Calculated results with some random noise added

1. rhombohedral yttrium oxide fluoride, Co diffusing interstitially, 1+ charge state, unpaired electrons: 2: approximate DFT-HSE06 (remark: In r2SCAN the search met a form with two or more host atoms on other elements' sites, 1.6 eV under the path's top) migration barrier (within the (0 0 1) plane) 2 eV
2. diamond cubic elemental silicon in Fd-3m, Ga–Te defect pair (Ga_Si–Te_Si): approximate DFT-HSE06 binding energy (positive if they attract) (between neutral defects) 2.3 eV